| compound | method | remark | density [g/cm³] |
|---|---|---|---|
| amorphous aluminum hafnium oxynitride (Hf/(Al+Hf) = 0.25, N/(N+O) = 0.2) | ML-r²SCAN+rVV10 | a learned potential made the glass | 5.2 |
| amorphous Ti₀.₅₆Nb₀.₃₁Bi₀.₁₃O₂.₀₉ | ML-r²SCAN+rVV10 | a learned potential made the glass | 4.9 |
| amorphous Zr71C29 oxynitride with 14% N | ML-r²SCAN+rVV10 | a learned potential made the glass | 5.1 |
| amorphous In₀.₅₆Ga₀.₂₇Sn₀.₁₇Ox | ML-r²SCAN+rVV10 | a learned potential made the glass | 6.5 |
| amorphous Te13As14Se73 | ML-r²SCAN+rVV10 | a learned potential made the glass | 4.5 |
| amorphous Ni₀.₅₃La₀.₁₈Cu₀.₀₈Si₀.₂₁ | ML-r2SCAN meta-GGA | a learned potential made the glass | 7.2 |
| amorphous Co61B39 | ML-r2SCAN meta-GGA | a learned potential made the glass | 7.8 |
| amorphous Hf₀.₆₂Ta₀.₃₃Y₀.₀₅O₂.₁₄ | ML-r²SCAN+rVV10 | a learned potential made the glass | 8.8 |
| amorphous In53Sn28B19 oxide | ML-r²SCAN+rVV10 | a learned potential made the glass | 6.2 |
| amorphous Ni₀.₈Ti₀.₁₄B₀.₀₆ | ML-r2SCAN meta-GGA | a learned potential made the glass | 8.2 |
| amorphous Co₀.₅₆Zr₀.₁₈Ga₀.₁₅Al₀.₁₁ | ML-r2SCAN meta-GGA | a learned potential made the glass | 7.6 |
| amorphous Hf76Sc24 oxide | ML-r²SCAN+rVV10 | a learned potential made the glass | 8.3 |
| amorphous hafnium aluminum oxynitride (Al/(Hf+Al) = 0.08, N/(N+O) = 0.31) | ML-r²SCAN+rVV10 | a learned potential made the glass | 9.6 |
| amorphous Si₀.₃₁Te₀.₂₆Ge₀.₂₄P₀.₁₉O₂.₁ | ML-r²SCAN+rVV10 | a learned potential made the glass | 3.7 |
| amorphous In₀.₇₂Ga₀.₁₄Al₀.₀₇Ge₀.₀₇O₁.₅₄ | ML-r²SCAN+rVV10 | a learned potential made the glass | 6.3 |
| amorphous Sn63In19Si18 oxide | ML-r²SCAN+rVV10 | a learned potential made the glass | 5.9 |
| amorphous Ni₀.₅₇Fe₀.₂₂P₀.₂₁ | ML-r2SCAN meta-GGA | a learned potential made the glass | 7.8 |
| amorphous Ta41P31Ti18Zr10 oxide | ML-r²SCAN+rVV10 | a learned potential made the glass | 5.1 |
| amorphous La₀.₆₁Ti₀.₂₇Hf₀.₁₂O₁.₇ | ML-r²SCAN+rVV10 | a learned potential made the glass | 6.1 |
| amorphous Hf₀.₇₁In₀.₂₉O₁.₈₆ | ML-r²SCAN+rVV10 | a learned potential made the glass | 8.8 |
| amorphous La59Sc16Nb14Ta11 oxide | ML-r²SCAN+rVV10 | a learned potential made the glass | 6.1 |
| amorphous Al₀.₅₈Lu₀.₃₁K₀.₁₁O₁.₃₉ | ML-r²SCAN+rVV10 | a learned potential made the glass | 5.1 |
| amorphous In₀.₈Ge₀.₁Ga₀.₁O₁.₅₅ | ML-r²SCAN+rVV10 | a learned potential made the glass | 6.5 |
| amorphous Nb₀.₆₄Ti₀.₁₅Mg₀.₁₃Y₀.₀₈O₂.₁₅ | ML-r²SCAN+rVV10 | a learned potential made the glass | 4.4 |